Predictions of a model fitted to DFT for materials that may not exist:

CrNb2Si2 (P4/mbm, No. 127) was studied in ML-DFT (r2SCAN), where its plasma frequency ωp equals 2.50 eV. CuZnSiPSe2 (I-42d) was studied in ML-r²SCAN+rVV10, where its predicted band-gap energy equals 1.02 eV.